cubic PbSe(100)/orthorhombic Ag3PS4(100) heterointerface / ML-r²SCAN+rVV10 with HSE06 band edges / ΔEv (PbSe relative to Ag3PS4): 1.15 eV
P-3m1 MgBr2(0001) on Pbcn CaB2O4(101) / ML-r²SCAN+rVV10 with HSE06 band edges / ΔEv (MgBr2 relative to CaB2O4): 0.22 eV
cubic SrS(100)/cation-ordered rock-salt Li3NbO4(110) heterointerface / ML-r²SCAN+rVV10 with HSE06 band edges / ΔEv (SrS relative to Li3NbO4): 2.11 eV
cubic Na2S(110)/cubic BaF2(111) heterointerface / ML-r²SCAN+rVV10 with HSE06 band edges / ΔEv (Na2S relative to BaF2): 3.97 eV
SiO2(001) [P4_12_12]/orthorhombic Sr2SnS4(010) heterointerface / ML-r²SCAN+rVV10 with HSE06 band edges / ΔEv (SiO2 relative to Sr2SnS4): -2.51 eV
P-3m1 SrMg2Sb2(0001) on R-3 ZnPtF6(01-12) / ML-r²SCAN+rVV10 with HSE06 band edges / ΔEv (SrMg2Sb2 relative to ZnPtF6): 3.32 eV
orthorhombic Y3TaO7(010)/cubic CsPbF3(100) heterointerface / ML-r²SCAN+rVV10 with HSE06 band edges / ΔEv (Y3TaO7 relative to CsPbF3): -1.26 eV
rhombohedral MgPSe3(0001)/cubic BP(111)B heterointerface / ML-r²SCAN+rVV10 with HSE06 band edges / ΔEv (MgPSe3 relative to BP): -0.87 eV
tetragonal AgIn5Se8(001)/cubic BeS(110) heterointerface / ML-r²SCAN+rVV10 with HSE06 band edges / ΔEv (AgIn5Se8 relative to BeS): 1.50 eV
tetragonal GeO2(100)/rhombohedral Al2O3(0001) heterointerface / ML-r²SCAN+rVV10 with HSE06 band edges / ΔEv (GeO2 relative to Al2O3): -2.19 eV
cubic BaO(100)/cubic GaN(110) heterointerface / ML-r²SCAN+rVV10 with HSE06 band edges / ΔEv (BaO relative to GaN): -0.50 eV
cubic CuI(110)/antiferroelectric PbZrO3(001) heterointerface / ML-r²SCAN+rVV10 with HSE06 band edges / ΔEv (CuI relative to PbZrO3): 1.53 eV
R-3c Fe2O3(0001) on P63/mmc MoSe2(0001), fit 2 / ML-r²SCAN+rVV10 with HSE06 band edges / ΔEv (Fe2O3 relative to MoSe2): -0.59 eV
orthorhombic SrH2(011)/cubic ZrO2(110) heterointerface / ML-r²SCAN+rVV10 with HSE06 band edges / ΔEv (SrH2 relative to ZrO2): 1.03 eV
cubic CaTe(100)/rhombohedral YOF(0001) heterointerface / ML-r²SCAN+rVV10 with HSE06 band edges / ΔEv (CaTe relative to YOF): 3.64 eV
orthorhombic Ge2ON2(110)/monoclinic InTaO4(110) heterointerface / ML-r²SCAN+rVV10 with HSE06 band edges / ΔEv (Ge2ON2 relative to InTaO4): 0.86 eV
cubic SrO(100)/antiferroelectric PbZrO3(001) heterointerface / ML-r²SCAN+rVV10 with HSE06 band edges / ΔEv (SrO relative to PbZrO3): -0.59 eV
tetragonal CdSiAs2(110)/orthorhombic YF3(010) heterointerface / ML-r²SCAN+rVV10 with HSE06 band edges / ΔEv (CdSiAs2 relative to YF3): 6.00 eV
anti-Ruddlesden-Popper Na4OI2(001)/t-ZrO2(001) heterointerface, lattice match 2 / ML-r²SCAN+rVV10 with HSE06 band edges / ΔEv (Na4OI2 relative to ZrO2): 3.26 eV
rhombohedral SrZrN2(10-14)/hexagonal ZnS(10-10) heterointerface / ML-r²SCAN+rVV10 with HSE06 band edges / ΔEv (SrZrN2 relative to ZnS): 1.05 eV
B1 LiF(100)/SiO2(100) [P4_12_12] heterointerface, lattice match 3 / ML-r²SCAN+rVV10 with HSE06 band edges / ΔEv (LiF relative to SiO2): -1.43 eV
cubic Si(110)/orthorhombic In4Te3(010) heterointerface / ML-r²SCAN+rVV10 with HSE06 band edges / ΔEv (Si relative to In4Te3): -0.40 eV
cubic perovskite RbCaF3(100)/monoclinic ZrS3(001) heterointerface, lattice match 2 / ML-r²SCAN+rVV10 with HSE06 band edges / ΔEv (RbCaF3 relative to ZrS3): -1.67 eV
B1 LiF(100)/hexagonal SrP(10-10) heterointerface / ML-r²SCAN+rVV10 with HSE06 band edges / ΔEv (LiF relative to SrP): -6.91 eV
trigonal CaMg2Sb2(10-11)/tetragonal FeGa3(111) heterointerface / ML-r²SCAN+rVV10 with HSE06 band edges / ΔEv (CaMg2Sb2 relative to FeGa3): 0.11 eV
P-3m1 SnS2(0001) on Pn-3m SiC2N4(100) / ML-r²SCAN+rVV10 with HSE06 band edges / ΔEv (SnS2 relative to SiC2N4): 0.37 eV
cubic SrO(100)/rhombohedral B(10-11) heterointerface / ML-r²SCAN+rVV10 with HSE06 band edges / ΔEv (SrO relative to B): -3.42 eV
high-temperature hexagonal BaAl2O4(0001)/monoclinic Nb2O5(100) heterointerface / ML-r²SCAN+rVV10 with HSE06 band edges / ΔEv (BaAl2O4 relative to Nb2O5): -0.06 eV
trigonal BaMg2P2(0001)/low-BaSi2O5(100) heterointerface / ML-r²SCAN+rVV10 with HSE06 band edges / ΔEv (BaMg2P2 relative to BaSi2O5): 4.29 eV
tetragonal InGaP2(100) [zincblende (110)]/monoclinic In2Ge2O7(110) heterointerface, lattice match 2 / ML-r²SCAN+rVV10 with HSE06 band edges / ΔEv (InGaP2 relative to In2Ge2O7): 3.05 eV
tetragonal LaOCl(001)/orthorhombic PbCl2(101) heterointerface, lattice match 3 / ML-r²SCAN+rVV10 with HSE06 band edges / ΔEv (LaOCl relative to PbCl2): 0.07 eV
orthorhombic Sr2Ta2O7(010)/cubic BaSnO3(110) heterointerface, lattice match 4 / ML-r²SCAN+rVV10 with HSE06 band edges / ΔEv (Sr2Ta2O7 relative to BaSnO3): -0.10 eV